Surrogate-model predictions

## MgPd(111) covered by Ti6O(0001)
surrogate r²SCAN+rVV10 results
W_sep: 3.6 J/m²

## Ba3GeO(010) covered by CoPt(100)
surrogate r²SCAN+rVV10 results
remark: this method failed a lab check: work of separation
W_sep: 1.5 J/m²